A fitted model's guesses for possibly hypothetical materials (not simulated directly).

HfNi12Ga3 in P4/mmm / ML-r²SCAN / Drude plasma energy ħΩ_p: 2.71 eV
Ca3CuAg7Pt10 in P-31m / ML-r²SCAN / Drude plasma energy ħΩ_p: 4.10 eV
Ho₃Ag₃Ga₈ in #183 / ML-r²SCAN / Drude plasma energy ħΩ_p: 2.36 eV
CaBiRu in Cmce / ML-r²SCAN / Drude plasma energy ħΩ_p: 2.56 eV
Mg₆In₂Al in #189 / ML-r²SCAN / Drude plasma energy ħΩ_p: 5.81 eV
Sc₇NAt₁₂ in #148 / ML-r²SCAN / Drude plasma energy ħΩ_p: 0.99 eV
Sc4Ru2RhGa in R-3m / ML-r²SCAN / Drude plasma energy ħΩ_p: 4.23 eV
NiSrP2 in Pca21 / ML-r²SCAN / Drude plasma energy ħΩ_p: 2.19 eV
YTi₂Rh₃ in #123 / ML-r²SCAN / Drude plasma energy ħΩ_p: 3.72 eV
Ba₂CaRuSb₃ in #2 / ML-r²SCAN / Drude plasma energy ħΩ_p: 1.50 eV
Y2Ni12P7 in P-3 / ML-r²SCAN / Drude plasma energy ħΩ_p: 2.15 eV
YNiGa5 in P4/mmm / ML-r²SCAN / Drude plasma energy ħΩ_p: 5.75 eV